We used a machine-learned model to estimate what the named method would give for every value below; these are not calculations or measurements. Some random noise has been added.

The work of adhesion (energy per area to part the interface into relaxed surfaces, leaving the impurity where the energy is lower) for Au(001) on α-cristobalite-type SiO2(101) with 10.6 atoms of O per square nanometre between them (remark: not checked against measurements), according to ML-r2SCAN, is about 0.11 J/m2.
Q: What is the ML-r2SCAN+rVV10 relaxed work of adhesion for Sr(001) on BaO-ended BaZrO3(001) (cubic perovskite structure) with H at a dose of 2.8e14 cm^-2 between them (remark: this method failed a lab check: a work of adhesion's change between two substrates)? A: about 1.0 J/m2.
The ML-r2SCAN result for the dopant segregation energy of the Pd2Ga (relaxed from COD 8102983)/Si(110) heterointerface hosting a single F interstitial (remark: an idealized interface) is about -1.15 eV.
As for the nearest-neighbour pair of the Cu_i defect and H at a site normally held by Ge in germanium (remark: all defects neutral), the defect-defect binding energy with ML-HSE06 comes out at 2.06 eV.
Evaluating the neutral-pair binding energy for SiGe (F-43m) with Sb occupying one Si site sitting right next to a single Pt atom replacing Si with ML-HSE06 gives about 1.2 eV.
The predicted sequential binding energy (energy with which the preformed neutral cluster holds one further neutral interstitial) for a monovacancy with four Zn substituted in its first shell in silicon with one Al atom in an interstitial position attached, using ML-HSE06, is about 3.3 eV.
This section concerns Rh(111)/Ta-ended tungsten carbide-type TaN(0001) with B impurities at 1.2e15 cm⁻² between film and substrate (remark: this method has passed no lab check, and failed one on pairs that react), whose work of separation in ML-r2SCAN+rVV10 is 6.16 J/m².
The ML-HSE06 functional places the binding energy (neutral pair relative to its separate neutral parts, positive if bound) for substitutional As on the F site in the first coordination shell of Bi occupying one Ca site in fluorite CaF2 at about 3.9 eV.
